Values estimated by a neural network for materials that may not exist:

Within ML-r2SCAN+rVV10, Cd<sub>3</sub>InO in C2/m is found to have a width of the hyperbolic frequency range of 0.122 eV.
Within ML-r²SCAN, TaW<sub>6</sub>Pd in I4/mmm is found to have a width of the hyperbolic frequency range of 0.000 eV.
Ra2CdReO6 in I4/m was studied in ML-r²SCAN, where its width of the hyperbolic frequency range equals 0.002 eV.
Within ML-r²SCAN, Y<sub>2</sub>ScAuC in P4/mmm is found to have a width of the hyperbolic frequency range of 0.000 eV.
LiV<sub>3</sub>As<sub>3</sub>O<sub>13</sub> in C2/m was studied in ML-r2SCAN+U, where its width of the hyperbolic frequency range equals 0.126 eV.
Zr<sub>2</sub>P in Pnnm was studied in ML-r²SCAN, where its width of the hyperbolic frequency range equals 0.000 eV.
MnTa14Al in P4/mmm was studied in ML-r²SCAN, where its width of the hyperbolic frequency range equals 0.000 eV.
Within ML-r²SCAN, CaPd<sub>6</sub>Ag<sub>6</sub> in Immm is found to have a width of the hyperbolic frequency range of 0.000 eV.
SrAuSi in P-6m2 was studied in ML-r²SCAN, where its width of the hyperbolic frequency range equals 0.437 eV.
Within ML-r2SCAN+rVV10, Y<sub>4</sub>HfS<sub>3</sub> in Cmmm is found to have a width of the hyperbolic frequency range of 0.000 eV.
Within ML-r²SCAN, AlNi<sub>6</sub>Ga in P4/mmm is found to have a width of the hyperbolic frequency range of 0.000 eV.
Within ML-r²SCAN, Mg<sub>9</sub>InBi<sub>2</sub> in P4/mmm is found to have a width of the hyperbolic frequency range of 0.000 eV.
Within ML-r²SCAN, ScIn<sub>2</sub>Sn<sub>2</sub> in Cmcm is found to have a width of the hyperbolic frequency range of 0.000 eV.
AuSnTe in Pca2<sub>1</sub> was studied in ML-r²SCAN, where its width of the hyperbolic frequency range equals 0.000 eV.
Hf<sub>2</sub>Cr<sub>3</sub>Mn in C2/m was studied in ML-r²SCAN, where its width of the hyperbolic frequency range equals 0.000 eV.
Within ML-r²SCAN, Sc<sub>4</sub>YP<sub>2</sub>S in P-6m2 is found to have a width of the hyperbolic frequency range of 0.000 eV.
Within ML-r²SCAN, Nb<sub>3</sub>Mg<sub>2</sub>Zn<sub>9</sub> in Immm is found to have a width of the hyperbolic frequency range of 0.000 eV.
Within ML-r²SCAN, Zr<sub>2</sub>PtCu in P2<sub>1</sub>/m is found to have a width of the hyperbolic frequency range of 0.000 eV.
Within ML-r²SCAN, Ca<sub>6</sub>Zn<sub>6</sub>SnSb<sub>3</sub>Pt<sub>2</sub> in P-62m is found to have a width of the hyperbolic frequency range of 0.000 eV.
Within ML-r²SCAN, Ca<sub>3</sub>Sb in Cmcm is found to have a width of the hyperbolic frequency range of 0.001 eV.
Within ML-r²SCAN, Cr<sub>3</sub>Ni<sub>2</sub>Ir<sub>3</sub>Os<sub>2</sub>Pt<sub>30</sub> in C2 is found to have a width of the hyperbolic frequency range of 0.000 eV.
Ti2Pt9Ga in P4/mmm was studied in ML-r²SCAN, where its width of the hyperbolic frequency range equals 0.000 eV.
CaHf<sub>2</sub>Ti<sub>2</sub>Se<sub>8</sub> in P4mm was studied in ML-r²SCAN, where its width of the hyperbolic frequency range equals 0.146 eV.
AlAu<sub>8</sub>In<sub>3</sub> in P3m1 was studied in ML-r²SCAN, where its width of the hyperbolic frequency range equals 0.000 eV.